the cubic BaMoO<sub>3</sub>(100)/orthorhombic Ca<sub>2</sub>Ge(001) contact was studied in ML-r2SCAN+rVV10 with HSE06 band edges (remark: this method failed a lab check), where its n-type SBH equals 0.84 eV. Co<sub>6</sub>Y<sub>3</sub>Ge<sub>2</sub> (Im-3m) was studied in ML-r2SCAN, quasi-harmonic to first order, where its average linear CTE at room temperature (r2SCAN) equals 13.4 10⁻⁶/K. The (100) surface of Ba2ZnSi2OTe6 (P-421m) (from the bulk band edges) was studied in ML-r²SCAN, where its E<sub>vac</sub> − E<sub>VBM</sub> equals 5.24 eV. MnGe<sub>2</sub> (Fddd) was studied in ML-r²SCAN, where its incompressibility equals 78 GPa. Within ML-r2SCAN+rVV10 with HSE06 band edges, Y<sub>2</sub>Si<sub>2</sub>O<sub>7</sub>(110) covered by V(110) is found to have an n-type SBH of 1.69 eV. Within ML-r2SCAN+rVV10, the hexagonal ZrNi<sub>3</sub>(10-10)/cubic Si(111) interface (remark: this method failed a lab check) is found to have a work of separation W<sub>sep</sub> of 3.93 J/m2. Within ML-r2SCAN+rVV10, AuIn$_3$Te$_5$ (C222, no. 21) is found to have an incompressibility of 33.2 GPa. Within ML-r²SCAN, Be<sub>3</sub>Rb<sub>2</sub>Te<sub>4</sub> (Ibam) is found to have an electron effective mass m* of 0.54 m_e. the monoclinic Ni<sub>3</sub>Sn<sub>4</sub>(100)/rhombohedral double perovskite Ba<sub>2</sub>BiSbO<sub>6</sub>(10-14) contact was studied in ML-r2SCAN+rVV10 with HSE06 band edges (remark: this method failed a lab check), where its n-type SBH equals 1.04 eV. Ga<sub>8</sub>PbSr<sub>3</sub>S<sub>16</sub> (Fddd) (at 300 kelvin) was studied in ML-r²SCAN, where its κ<sub>L</sub> (isotopically pure) equals 0.96 W/(m K). Within ML-r2SCAN+rVV10 with HSE06 band edges, the hexagonal WN(10-10)/tetragonal InPS<sub>4</sub>(100) contact (remark: this method failed a lab check) is found to have an n-type SBH of 1.26 eV. Within ML-r²SCAN, Hf5Sn3 on ZnO(000-1) is found to have a γ<sub>int</sub> of -3.24 J/m2. Within ML-r2SCAN+rVV10, melt-quenched amorphous C<sub>92</sub>H<sub>8</sub> (mass density 2.670 g cm⁻³) (remark: a learned potential made the glass) is found to have a formation energy of 0.57 eV/atom. Within ML-r2SCAN, quasi-harmonic to first order, Cs3RbTlAl3S8 (P-1) is found to have an average linear CTE at room temperature (r2SCAN) of 27.5 10⁻⁶/K. Ia-3 AgSbF6(110) on F-43m GaN(111)A was studied in ML-r2SCAN+rVV10 with HSE06 band edges, where its hole barrier from AgSbF<sub>6</sub> into GaN equals -0.58 eV. Within ML-r2SCAN+rVV10, K<sub>3</sub>BaSe<sub>3</sub> (P4/m) is found to have an estimated band-gap energy of 1.27 eV. Within ML-optB86b-vdW, Sn13O12 (I4/m) is found to have an estimated band-gap energy of 0.28 eV. AuTiLaO<sub>6</sub> (P312) was studied in ML-r²SCAN, where its formation enthalpy equals -2.20 eV/atom. the ordered Mg<sub>1.5</sub>Zn<sub>0.5</sub>SbN<sub>3</sub>(0 0 1) surface (P2<sub>1</sub>) was studied in ML-BEEF-vdW, on RPBE's structures, where its E<sub>ads</sub> of CO (BEEF-vdW) equals -0.94 eV. NiTi<sub>6</sub>As (P6/mmm) was studied in ML-r²SCAN, where its estimated band-gap energy equals 0.00 eV. Within ML-r2SCAN+rVV10, melt-quenched amorphous Mo<sub>91</sub>H<sub>9</sub> (at.%, mass density 2.746 g cm⁻³) (remark: a learned potential made the glass) is found to have a formation energy of 0.47 eV/atom. The Pd<sub>Sb</sub> defect in Ga<sub>2</sub>Ca<sub>5</sub>Sb<sub>6</sub> (Pbam) was studied in ML-DD-RSH-CAM (remark: further charges may be stable), where its (+1/0) defect level above the top of the valence band equals 0.06 eV. YH2 on AlGaN2(10-10) was studied in ML-r2SCAN with HSE06 band edges (remark: this method failed a lab check), where its n-type SBH equals 1.56 eV. Within ML-HSE, the LuFeLa<sub>2</sub>O<sub>6</sub>(10-11) surface (R-3) (from the bulk band edges) is found to have an E<sub>vac</sub> − E<sub>VBM</sub> of 5.14 eV. the CaSn<sub>0.25</sub>Zr<sub>0.75</sub>O<sub>3</sub>/Ca<sub>0.5</sub>Sr<sub>0.5</sub>HfO<sub>3</sub> heterojunction, pseudomorphic on SrZr<sub>0.75</sub>Hf<sub>0.25</sub>O<sub>3</sub>(001) was studied in an ML model of a dielectric-dependent hybrid + SOC (remark: this method failed a lab check), where its hole barrier from CaZr<sub>0.75</sub>Sn<sub>0.25</sub>O<sub>3</sub> into Sr<sub>0.5</sub>Ca<sub>0.5</sub>HfO<sub>3</sub> equals 0.00 eV. Within ML-r2SCAN+rVV10, GeSeS (P21/c) is found to have a lattice contribution to the thermal conductivity at room temperature (directional average, single isotope per element, r2SCAN + BTE) of 2.50 W/(m K). Within ML-r²SCAN, Os<sub>2</sub>La<sub>5</sub>O<sub>12</sub> (C2/m) is found to have a formation enthalpy of -2.92 eV/atom. the In<sub>0.3125</sub>Al<sub>0.6875</sub>As<sub>0.1875</sub>P<sub>0.8125</sub>/Ga<sub>0.9375</sub>Al<sub>0.0625</sub>As heterojunction, pseudomorphic on GaAs(110) was studied in ML-HSE06 + SOC (remark: this method failed a lab check), where its electron barrier from In<sub>0.3125</sub>Al<sub>0.6875</sub>As<sub>0.1875</sub>P<sub>0.8125</sub> into Al<sub>0.0625</sub>Ga<sub>0.9375</sub>As equals -0.04 eV. Within ML-r²SCAN, Al<sub>3</sub>NbTa<sub>2</sub>O<sub>12</sub> (P2<sub>1</sub>2<sub>1</sub>2<sub>1</sub>) is found to have an ε<sub>elec</sub> from r2SCAN of 4.37. Within ML-r2SCAN+rVV10, AcBr<sub>3</sub> (P6<sub>3</sub>/m) is found to have an electron effective mass m* of 0.71 m_e. melt-quenched amorphous Al<sub>2</sub>O<sub>3</sub>–TiO<sub>2</sub> (57.5 mol% Al<sub>2</sub>O<sub>3</sub>, 42.5 mol% TiO<sub>2</sub>) was studied in ML-r2SCAN+rVV10 (remark: a learned potential made the glass), where its density ρ equals 3.42 g/cm3. Within ML-r2SCAN+rVV10 with HSE06 band edges, the Te<sub>As</sub> defect in LaAs<sub>2</sub> (P2<sub>1</sub>/c) (remark: further charges may be stable) is found to have a (+1/0) defect level above the top of the valence band of 0.31 eV.